Surrogate-model predictions

{"compound": "hexagonal LiPd(10-10) deposited on orthorhombic calcium zirconate (010)", "method": "ML-r²SCAN+rVV10", "remark": "this method failed a lab check: work of separation", "ideal work of separation [J/m2]": 1.7}
{"compound": "Hf(0001) on Pt-ended PtCoO2(0001) (delafossite structure)", "method": "ML-r²SCAN+rVV10", "remark": "this method has passed no lab check, and failed one on pairs that react", "ideal work of separation [J/m2]": 7.19}
{"compound": "platinum(001) on Sr-terminated orthorhombic perovskite-structured strontium zirconate (010)", "method": "ML-r²SCAN+rVV10", "remark": "this method failed a lab check: a work of adhesion's change between two substrates", "ideal work of separation [J/m2]": 1.52}
{"compound": "cubic ZrCoBi(100) deposited on tetragonal zinc indium telluride (100)", "method": "ML-r²SCAN+rVV10", "ideal work of separation [J/m2]": 1.39}